# A fitted model's guesses (not calculations)

We ran an ML model of the study of adsorption in HSE06+D4 (starting from r²SCAN+rVV10's structures) on the (112) surface plane of Mg-Ti compound Mg2Ti [I4/mmm] and found that its energy change on oxygen adsorption using the HSE06 hybrid functional with Grimme's D4 dispersion is -2.79 eV.
We ran an ML model of the study of adsorption in HSE06 (starting from r²SCAN's structures) on the (0001) surface plane of SrY2Ge6 (strontium yttrium germanide) [P-3m1] and found that its adsorption energy E_ads of F at the HSE06 level is -1.66 eV.
When the Mg3Ti15Al2Cr4H6N27(010) surface [Pma2] is calculated with ML-DFT (r2SCAN), the DFT-r2SCAN CH3 adsorption energy is 0.28 eV.
When the (100) surface plane of Mn-Co compound Mn4Co3 [P1] is calculated with ML-DFT (r2SCAN), the E_ads(F) from r2SCAN is -1.54 eV.
When the (101) surface plane of Sr2MgS3 (strontium magnesium sulfide) [Pnma] is calculated with an ML model of the study of adsorption in HSE06+D4 (starting from r²SCAN's structures), the energy change on oxygen adsorption using the HSE06 hybrid functional with Grimme's D4 dispersion is 1.35 eV.
We ran ML-DFT (r2SCAN) on the (100) surface of Fe26Pt3 [P42/mnm] and found that its E_ads(H) from r2SCAN is -0.71 eV.
We ran ML-RPBE on the (112) surface plane of Y-Ga-Sn compound YGaSn2 [I4/mmm] and found that its RPBE adsorption energy of C is 3.52 eV.
When the (100) surface plane of Ta2N3 (tantalum nitride) [Pnma] is calculated with ML-RPBE, the RPBE adsorption energy of O is 0.01 eV.